SrYZn3As3O12 in Cm, neutral O vacancy, O-rich by ML-r2SCAN → formation enthalpy 2.4 eV
(1 1 0)-oriented BiPbPd surface in F-43m by ML-RPBE → RPBE Ead(HCOO) -0.6 eV
SnTeY in Pnma by ML-r2SCAN → plasma frequency 3.3 eV
amorphous Hf81Cu13Zr6 oxynitride with 19% N by ML-r2SCAN with HSE06's shift (remark: a learned potential made the glass; this method failed a lab check) → estimated optical band gap Eg from the Tauc plot 3.7 eV
amorphous As18Si15Te50Se17 by an ML model of a learned potential → mass density (ρ) 4.6 g/cm3
Co2Mg3O6 in C2/m by ML-r2SCAN+U → G 116 GPa
Ag(111) coating on BaO(001) (rock salt structure) by ML-r2SCAN+rVV10 with HSE06 band edges → Schottky barrier height for electrons 2.1 eV
DyReN2 in Pnma, (110) surface by ML-r2SCAN → γ_surf 1.8 J m⁻²